Rough figures, taken from calculations and perturbed at random

GaN (space group P63mc), Ti migration by the interstitial mechanism, wurtzite, charge +3, unpaired electrons: 1 / approximate HSE06 / activation energy for migration (within the (0 0 1) plane) 1.74 eV
cubic BAs (space group F-43m), Si_As-Si_As pair / approximate HSE06 / pair binding energy (Si_As(-1) + Si_As(-1) → Si_As–Si_As(-2)) -0.58 eV
polar orthorhombic HfO2, complex of a Sr_Hf substitution and an O vacancy / approximate HSE06 / position of the -2/-4 level above the VBM 5.26 eV
ZB GaAs, Be on Ga's site next to S on As's site / approximate HSE06 / binding energy (positive if they attract) (Be_Ga(-1) + S_As(+1) → Be_Ga–S_As(0)) 0.56 eV
silicon, Zn at a Si site beside substitutional Al on the Si sublattice / approximate HSE06 / E(0/-1) − E_VBM -0.06 eV
HfSiO4 (space group I41/amd), substitutional N on the O site directly beside the La-on-Hf substitution / approximate HSE06 / binding energy for all-neutral constituents 1.4 eV
zinc-blende CdTe, gallium in place of one cadmium atom beside chlorine replacing a tellurium atom / approximate HSE06 / charge-conserving binding energy for Cl_Te(+1) + Ga_Cd(+1) + 2 e⁻ → Cl_Te–Ga_Cd(0) 0.68 eV
bixbyite In2O3 (space group Ia-3), Si on In's site next to W on In's site / approximate HSE06 / binding energy of the +4 complex 0.28 eV
2H-MoS2 (space group P63/mmc), F_S-F_S pair / approximate HSE06 / binding energy at E_F = the conduction band's bottom 0.12 eV
4H-SiC, Be_Si-Sc_Si pair / approximate HSE06 (remark: Be_Si–Sc_Si(+1) can rearrange into a lower defect; Be_Si–Sc_Si can rearrange into a lower defect) / binding energy (positive if they attract) (Fermi level at the valence band's top) 1.39 eV
β-Si3N4, C on N's site next to Si on N's site / approximate HSE06 (remark: the host may rearrange around C_N–Si_N(+4); C_N–Si_N(+4) may not be converged) / binding energy of the +4 complex 0.79 eV
C-type Y2O3, Al atom occupying an Y site paired with an O_i interstitial / approximate HSE06 / ε(+2/0) above the valence band maximum 1.2 eV